Neither calculated nor measured, every value below is a machine-learned model's estimate of what the named method would find. Some random noise has been added.

Note that the estimated r2SCAN+rVV10 relaxed work of separation (impurity left on the energetically preferred surface) for a layer of CuZn(110) on a substrate of GaN(10-10) (wurtzite structure) with an amount of Cl equivalent to 0.31 ML sandwiched between them (remark: this method failed its lab check) is about 0.6 J/m².
In estimated HSE06, the pair binding energy associated with the nearest-neighbour pair of the Cl-on-S substitution and H occupying one S site in ZnS (remark: all defects neutral) is 1.7 eV.
At the estimated r2SCAN level, the relaxed separation work for calcium hexaboride-type YB6(111) coated with Ag(111), with H at an areal density of 9.2 nm^-2 at the boundary (remark: not checked against measurements) is about 0.4 J/m2.
Within the estimated r2SCAN approximation, the segregation energy (negative when the best interface site is more stable than a site inside the semiconductor) for substitutional Te at an interface site in the Pt2Sn3/Si(001) stack (remark: an idealized interface) takes the value -2.3 eV.
For the complex binding energy (sum of the two neutral formation energies minus that of the neutral pair) for the F interstitial and an extra B atom between lattice sites in adjacent positions in the ZnSe (F-43m) lattice, the estimated HSE06 value is about 3.5 eV.
Entry for an interstitial Al atom at the Si(111) face beneath a layer of Zr2Si (relaxed from COD 2310931) (remark: an idealized interface): estimated r2SCAN segregation energy (negative when the best interface site is more stable than a site inside the semiconductor) = -1.7 eV.
Estimated HSE06 puts the neutral-state binding energy for substitutional Cr on the W site as a nearest neighbour of the vanadium interstitial in bulk 2H-WSe2 at about 2.4 eV.
